Estimates for ideal, clean interfaces

At the estimated r2SCAN+rVV10 level, TaB2(0001)/CoGe2(201) shows an ideal work of separation (W_sep) of 4.5 J/m².
According to estimated r2SCAN+rVV10, Ti3AlC(100)/PrHg(100) has an ideal work of separation (W_sep) of 2.4 J/m².
According to estimated r2SCAN+rVV10, Fm-3m ThP(100) on Pnnm NiSb2(101) has an ideal work of separation (W_sep) of 1.4 J/m².
According to estimated r2SCAN+rVV10, Na(110)/NiAs(10-10) has an ideal work of separation (W_sep) of 1.5 J/m².
According to estimated r2SCAN+rVV10, ThRh3(100)/MoC(10-10) has an ideal work of separation (W_sep) of 5.9 J/m².
According to estimated r2SCAN+rVV10, Au(111) on a SrMoO3(110) substrate (remark: this method has passed no lab check, and failed one on pairs that react) has a separation work of 1.3 J/m².
According to estimated r2SCAN+rVV10, I4/mmm MoSi2(101) on Im-3m Li(111) has an ideal work of separation (W_sep) of 2.5 J/m².
According to estimated r2SCAN+rVV10, Ca2ZnN2(001)/KLaTe2(0001) has an ideal work of separation (W_sep) of 0.3 J/m².
At the estimated r2SCAN+rVV10 level, CuSbS2(001)/Cu2CdSnTe4(001) shows an ideal work of separation (W_sep) of 0.5 J/m².
According to estimated r2SCAN+rVV10, LaCu2(0001)/InSbS3(001) (remark: this method failed a lab check: work of separation) has an ideal work of separation (W_sep) of 2.3 J/m².
According to estimated r2SCAN+rVV10, ScPt(111)/GaPO4(0001) (remark: this method failed a lab check: work of separation) has an ideal work of separation (W_sep) of 3.1 J/m².
According to estimated r2SCAN+rVV10, Ni3P(110)/PdS(001) (remark: this method failed a lab check: work of separation) has an ideal work of separation (W_sep) of 1.8 J/m².
According to estimated r2SCAN+rVV10, AgLaOS(102)/InP(100) has an ideal work of separation (W_sep) of 1.2 J/m².
At the estimated r2SCAN+rVV10 level, P4/mmm NbRu(101) on R-3m Bi2Te3(0001) (remark: this method failed a lab check: work of separation) shows an ideal work of separation (W_sep) of 2 J/m².
At the estimated r2SCAN+rVV10 level, Fm-3m ZrN(100) on Fm-3m ScS(100) shows an ideal work of separation (W_sep) of 1 J/m².
According to estimated r2SCAN+rVV10, LaOF(100)/Ba3Nb2O8(01-12) has an ideal work of separation (W_sep) of 1.1 J/m².
At the estimated r2SCAN+rVV10 level, KZnF3(100)/NaI(100) shows an ideal work of separation (W_sep) of 0.4 J/m².
According to estimated r2SCAN+rVV10, Ba2NF(0001)/SrZn2P2(0001) has an ideal work of separation (W_sep) of 0.8 J/m².
At the estimated r2SCAN+rVV10 level, HfB12(100)/Y2Si2O7(110) (remark: this method failed a lab check: work of separation) shows an ideal work of separation (W_sep) of 1.4 J/m².
According to estimated r2SCAN+rVV10, SrSnO3(010)/MgAl2O4(100) has an ideal work of separation (W_sep) of 2.5 J/m².
At the estimated r2SCAN+rVV10 level, Ni3C(01-12)/NdRhO3(001) (remark: this method failed a lab check: work of separation) shows an ideal work of separation (W_sep) of 2.7 J/m².
According to estimated r2SCAN+rVV10, Rh(111)/CsBr(110) (remark: this method failed a lab check: work of separation) has an ideal work of separation (W_sep) of 0.7 J/m².
According to estimated r2SCAN+rVV10, R-3m B13C2(0001) on P-3m1 BaMg2Bi2(0001) (remark: this method failed a lab check: work of separation) has an ideal work of separation (W_sep) of 1.7 J/m².
At the estimated r2SCAN+rVV10 level, NbIr(100)/BeP2(110) (remark: this method failed a lab check: work of separation) shows an ideal work of separation (W_sep) of 3.3 J/m².
According to estimated r2SCAN+rVV10, F-43m CdSe(110) on Pm-3m RbGeI3(110) has an ideal work of separation (W_sep) of 0.3 J/m².
According to estimated r2SCAN+rVV10, TaSi2(0001)/Ti3Al(0001) has an ideal work of separation (W_sep) of 5 J/m².
According to estimated r2SCAN+rVV10, ScSb(100)/cubic TaN(100) has an ideal work of separation (W_sep) of 1.3 J/m².
At the estimated r2SCAN+rVV10 level, Fm-3m Cu(100) on P213 PtAl(111) shows an ideal work of separation (W_sep) of 3.2 J/m².
At the estimated r2SCAN+rVV10 level, WB(001)/Ir2P(110) shows an ideal work of separation (W_sep) of 4.2 J/m².
At the estimated r2SCAN+rVV10 level, NiGe(101)/SiO2(100) (P43212) (remark: this method failed a lab check: work of separation) shows an ideal work of separation (W_sep) of 2.2 J/m².
At the estimated r2SCAN+rVV10 level, MgAu(111)/NaTlO2(10-14) (remark: this method failed a lab check: work of separation) shows an ideal work of separation (W_sep) of 1.5 J/m².
According to estimated r2SCAN+rVV10, NdZn(100)/Pd4S(001) has an ideal work of separation (W_sep) of 4 J/m².